Surrogate-model predictions for real and hypothetical materials (not first-principles results):

According to ML-r²SCAN+rVV10, monolayer SnS2 on Cu(111) has an unrelaxed work of separation W_sep of 1.96 J m-2. According to ML-r²SCAN, Bi₂O₅Te in Cm has a bulk modulus B_0 of 42.4 GPa. According to ML-r²SCAN+rVV10, Mo(100)/monolayer MoSSe (Se side down) has an unrelaxed work of separation W_sep of 1.99 J m-2. At the ML-r²SCAN+D3 level, Te₃₄As₃₂Ga₂₃Si₁₁ glass (remark: a learned potential made the glass) shows a formation energy of -0.13 eV per atom. According to ML-HSE, CuTl₂TeSeO₆ in P1̄ has an estimated energy gap of 3.03 eV. According to ML-r²SCAN+rVV10 with HSE06 band edges, a film of rhombohedral AlF₃(101̄4) on cubic La₂Zr₂O₇(110) has a valence-band edge of AlF₃ above that of La₂Zr₂O₇ of -4.28 eV. At the ML-r²SCAN+rVV10 level, Si₀.₅₆N₀.₃₆H₀.₀₈ glass (mass density 2.479 g cm⁻³) (remark: a learned potential made the glass) shows a formation energy of -0.54 eV per atom. At the ML-r²SCAN+rVV10 with HSE06 band edges level, Y-site Mg (Mg_Y) in YCsS₂ in R3̄m (remark: further charges may be stable) shows a charge-state transition level (0/−1) referenced to the VBM of 0.67 eV. According to ML-HSE, C₂₀H₁₄F₄N₄O₂(0 1 0) surface in P1̄ (from the bulk band edges) has a VBM depth below vacuum of 6.18 eV. According to ML-r²SCAN, LiLa₈S₇ in Fm3̄m has a bulk modulus B_0 of 75 GPa. At the ML-r²SCAN level, a dilute Os solute in Sn in I41/amd shows a dissolution energy from the elemental solute of 2.18 eV. At the ML-r²SCAN level, Al₃FeGe₂(0 1 0) surface in Pbcn shows a specific surface energy of 1.22 J m-2.